Every entry in this file is a machine-learned estimate of what the listed functional would return, not a calculated or measured result. Some random noise has been added.

Surrogate HSE06 predicts the association energy (energy released on pairing, with all species neutral) for Al at a site normally held by Mg and Ga at a site normally held by Mg side by side in MgO to be 0.5 eV.
Turning to Ge on the Ga sublattice and Au at an interstitial site in adjacent positions in the GaSb (F-43m) lattice, the surrogate HSE06 neutral binding energy (referenced to the two isolated neutral defects, positive if pairing is favoured) amounts to 0.47 eV.
When an adsorbed Mo atom and an adsorbed vanadium atom side by side in monolayer MoTe2 is treated with surrogate HSE06, the binding energy (drop in energy from two distant neutral defects to one neutral pair) is about 2.30 eV.
For Ti on the Y sublattice immediately neighbouring one Ta atom in place of a host Y atom in bixbyite Y2O3, the surrogate HSE06 binding energy (neutral pair relative to its separate neutral parts, positive if bound) is 0.0 eV.
Density functional theory with surrogate HSE06 puts the complex binding energy (sum of the two neutral formation energies minus that of the neutral pair) for one Zr atom in an interstitial position and substitutional Sb on the O site side by side in Ga2O3 (C2/m) at 1.2 eV.
Note that the surrogate HSE06 pair dissociation energy (energy needed to split the neutral pair into isolated neutral defects) for La2O3 (P-3m1) with As on the O sublattice sitting right next to In on the La sublattice is 0.9 eV.
System: Sc on the Si sublattice in the first coordination shell of an interstitial N atom in Si2N2O (Cmc21); functional: surrogate HSE06; binding energy (drop in energy from two distant neutral defects to one neutral pair): about 1.2 eV.
Surrogate HSE06 predicts the association energy (energy released on pairing, with all species neutral) for a complex of Mg substituting for Mo and an added Ti atom on top of the layer at nearest-neighbour separation in monolayer MoSe2 to be about 3.0 eV.
For the association energy (energy released on pairing, with all species neutral) of one Sn atom in place of a host Al atom directly beside interstitial Pd in Al2O3 (R-3c), surrogate HSE06 yields about 0.82 eV.
We report the surrogate HSE06 neutral-state binding energy for a pair of adjacent defects in monolayer WSe2 comprising an extra N atom on the monolayer and Mn occupying one W site as 0.6 eV.
Density functional theory with surrogate HSE06 puts the binding energy (drop in energy from two distant neutral defects to one neutral pair) for the 1NN complex of vanadium at an interstitial site with Fe at an interstitial site in bulk hexagonal BN at 1.84 eV.
We report the surrogate HSE06 pair binding strength (energy by which the neutral pair lies below its separate neutral constituents) for a single Br atom replacing O with the Fe-on-In substitution as its nearest neighbour in In2O3 as 0.7 eV.
Based on surrogate HSE06, the binding energy (energy released when two neutral defects form a neutral pair) for monolayer MoSe2 containing the As-on-Mo substitution and the Ti adatom as nearest neighbours is estimated at 3.9 eV.
This section concerns the first-neighbour pair formed by a single F adatom and a vacancy on the S sublattice in monolayer WS2, whose pair binding strength (energy by which the neutral pair lies below its separate neutral constituents) in surrogate HSE06 is 4.11 eV.
Result for interstitial Au captured by a vacancy on the Zr sublattice in zircon, ZrSiO4 (remark: all defects neutral), surrogate HSE06 level, pair binding energy: about 8.9 eV.
The neutral binding energy (referenced to the two isolated neutral defects, positive if pairing is favoured) obtained with surrogate HSE06 for a complex of the Zr-on-Ce substitution and Fe at an interstitial site at nearest-neighbour separation in fluorite CeO2 is 1.54 eV.
